Machine-learning estimates, not calculations

{"formula": "SiO2", "case": "N(i) [+3], α-quartz", "xc": "ML-HSE06", "migration barrier [eV]": 1.47}
{"formula": "ZnO", "sg": "P63mc", "case": "interstitial Cu diffusion, wurtzite, charge +2", "xc": "ML-predicted HSE06", "migration enthalpy [eV]": 0.59}
{"formula": "Ge", "sg": "Fd-3m", "case": "-2 state of interstitial O atoms, diamond-cubic", "xc": "ML-r2SCAN", "activation energy for migration [eV]": 1.32}
{"formula": "Sc2O3", "sg": "Ia-3", "case": "migration of interstitial Te, bixbyite, charge +4", "xc": "ML-HSE06", "migration barrier [eV]": 2.27}
{"formula": "ZnSe", "case": "In_i^+1, zinc-blende", "xc": "estimated r2SCAN", "migration barrier [eV]": 1.04}
{"formula": "ZnTe", "sg": "F-43m", "case": "As interstitial carrying total charge +3, zinc-blende", "xc": "estimated HSE06", "kinetic barrier to long-range diffusion [eV]": 1.05}
{"formula": "SiC", "sg": "P63mc", "case": "-2 state of Co(Si) diffusing via V(Si), 4H", "xc": "ML-r2SCAN", "activation energy for migration [eV]": 3.13}
{"formula": "CaF2", "sg": "Fm-3m", "case": "interstitial Ta diffusion, fluorite-type, charge +2", "xc": "surrogate r2SCAN", "activation energy for migration [eV]": 2.38}
{"formula": "AlAs", "sg": "F-43m", "case": "interstitial La atoms in the +1 charge state, zinc-blende", "xc": "surrogate r2SCAN", "activation energy for migration [eV]": 1.45}
{"formula": "Y3Al5O12", "case": "Ta atom at an interstitial site in the +5 charge state, garnet", "xc": "ML-estimated r2SCAN", "diffusion barrier [eV]": 1.81}
{"formula": "silicon", "case": "Cl interstitial in the -1 charge state", "xc": "estimated HSE06", "migration energy [eV]": 1.27}
{"formula": "InP", "sg": "F-43m", "case": "W interstitial, q = 0, zinc-blende", "xc": "ML-r2SCAN", "migration barrier [eV]": 1.15}
{"formula": "BAs", "sg": "F-43m", "case": "Cu on interstitial sites, q = -1, zinc-blende", "xc": "ML-predicted r2SCAN", "migration barrier [eV]": 1.19}
{"formula": "Ga2O3", "sg": "C2/m", "case": "Si migration by the interstitial mechanism, β-phase, charge +2", "xc": "ML-r2SCAN", "activation energy for migration [eV]": 1.01}
{"formula": "HfO2", "case": "Ag interstitial, q = 0, monoclinic", "xc": "surrogate HSE06", "migration barrier [eV]": 2.12}
{"formula": "Al2O3", "case": "Zr in interstitial configuration with charge 0, corundum", "xc": "ML-predicted r2SCAN", "long-range migration barrier [eV]": 2.27}
{"formula": "SiGe", "sg": "F-43m", "case": "migration of interstitial carbon, ordered zinc-blende, charge -2", "xc": "estimated r2SCAN", "long-range migration barrier [eV]": 0.83}
{"formula": "GeO2", "case": "interstitial Pd atom, q = +3, α-quartz", "xc": "ML-r2SCAN", "activation energy for migration [eV]": 0.8}
{"formula": "ZrSiO4", "sg": "I41/amd", "case": "mobile interstitial Sr, q = +2, zircon-type", "xc": "ML-predicted HSE06", "migration enthalpy [eV]": 0.38}
{"formula": "TiSi2", "case": "Ca substituting Ti and migrating via a Ti vacancy, C54", "xc": "surrogate r2SCAN", "long-range migration barrier [eV]": 3.71}
{"formula": "fcc Pt", "case": "vacancy-mediated Sn_Pt (V_Pt partner)", "xc": "estimated r2SCAN", "migration barrier [eV]": 1.39}
{"formula": "bulk 2H-WSe2", "case": "Hf atom at an interstitial site, q = +1", "xc": "ML-estimated r2SCAN", "diffusion barrier [eV]": 1.86}
{"formula": "zinc-blende ZnS", "case": "substitutional As on the S sublattice diffusing with a S vacancy carrying total charge -1", "xc": "surrogate r2SCAN", "migration barrier [eV]": 2.69}
{"formula": "cuprite Cu2O", "case": "Mo in interstitial configuration with charge +3", "xc": "ML-r2SCAN", "activation energy for migration [eV]": 0.97}
{"formula": "BeO", "case": "interstitially diffusing Ta, q = +2, wurtzite", "xc": "ML-predicted HSE06", "rate-limiting migration barrier [eV]": 1.77}
{"formula": "monoclinic ZrO2", "sg": "P21/c", "case": "migration of the vanadium interstitial, q = +2", "xc": "ML-predicted r²SCAN", "migration barrier [eV]": 2.68}
{"formula": "MoS2", "sg": "P63/mmc", "case": "chlorine migration by the interstitial mechanism, bulk 2H, charge +1", "xc": "estimated r2SCAN", "activation energy for migration [eV]": 1.21}
{"formula": "YF3", "sg": "Pnma", "case": "interstitial B atom in the -1 charge state, orthorhombic", "xc": "ML-r2SCAN", "migration barrier [eV]": 1.18}
{"formula": "C", "sg": "Fd-3m", "case": "I_C-V_C pair, q = -1, diamond-cubic", "xc": "ML-estimated r2SCAN", "migration enthalpy [eV]": 9.76}
{"formula": "Si3N4", "sg": "P63/m", "case": "Zn on interstitial sites in charge state +1, β-phase", "xc": "ML-predicted HSE06", "rate-limiting migration barrier [eV]": 0.1}
{"formula": "InGaAs2", "sg": "P-4m2", "case": "Cr_i carrying total charge +3, ordered zinc-blende", "xc": "surrogate HSE06", "energy barrier for diffusion (excluding formation) [eV]": 1.07}
{"formula": "SnO", "case": "+3 state of Lu_int, tetragonal", "xc": "ML-estimated r2SCAN", "diffusion barrier [eV]": 1.12}